# Surrogate-model predictions for possibly hypothetical materials (not calculations)

With ML-r²SCAN, we obtain for Cu4AlZrSi [P2_1/m, no. 11] an ω_p of 3.8 eV. With ML-r²SCAN, we obtain for Pt15Hg2Al4Ti3 [C2, no. 5] an ω_p of 2.6 eV. Calculations on NiPt2Bi2 [P21/m] with ML-r2SCAN+rVV10 yield an ω_p of 4.1 eV. With ML-r²SCAN, we obtain for CuMnNb [P6/mmm, no. 191] an ω_p of 2.7 eV. With ML-r²SCAN, we obtain for AuCu2Y4Li [P4_2/mmc, no. 131] an ω_p of 3.5 eV. Calculations on GaCu2AgTe4 [I-42m, no. 121] with ML-r2SCAN+rVV10 yield an ω_p of 3.6 eV. With ML-r²SCAN, we obtain for CuPtPdSb [F-43m, no. 216] an ω_p of 6.6 eV. Calculations on BiGaZn [F-43m, no. 216] with ML-r²SCAN yield an ω_p of 2.4 eV. Calculations on Cu12Mg9Y2Ba3Ge10 [C2/m, no. 12] with ML-r²SCAN yield an ω_p of 2.8 eV. With ML-r²SCAN, we obtain for Y2ZrRh [Imm2] an ω_p of 3.2 eV. Calculations on CrInPd8S [Cmcm] with ML-r²SCAN yield an ω_p of 2.8 eV. With ML-r²SCAN, we obtain for YZn2Pt [P42] an ω_p of 3.4 eV. With ML-r²SCAN, we obtain for BaMg2Ag [Cmcm] an ω_p of 3.7 eV. Calculations on Pt12Rh3Mn [P4/mmm, no. 123] with ML-r²SCAN yield an ω_p of 5.5 eV. Calculations on OsRu2Sr3O9 [Amm2, no. 38] with ML-r²SCAN yield an ω_p of 2.2 eV. With ML-r²SCAN, we obtain for Ba9Ga2Fe6Cu6Ag12 [C2/m] an ω_p of 1.9 eV. With ML-r²SCAN, we obtain for Se2MnN2 [I4/mmm] an ω_p of 3.5 eV. With ML-r²SCAN, we obtain for Sn2Ga2Ti [Pmmn, no. 59] an ω_p of 4.1 eV. With ML-r²SCAN, we obtain for Cu3TaMg7Ca3 [P4mm, no. 99] an ω_p of 3.7 eV. With ML-r²SCAN, we obtain for WCr5Ti4Sc7N21 [P-3m1, no. 164] an ω_p of 1.4 eV. Calculations on VCu5SnTePd12 [Immm, no. 71] with ML-r²SCAN yield an ω_p of 3.0 eV. With ML-r²SCAN, we obtain for Au7Pd5 [Immm, no. 71] an ω_p of 5.8 eV. Calculations on CuAs2 [Pnnm, no. 58] with ML-r2SCAN+rVV10 yield an ω_p of 5.8 eV. With ML-r²SCAN, we obtain for Pt3RhSi2 [P-4m2, no. 115] an ω_p of 5.8 eV.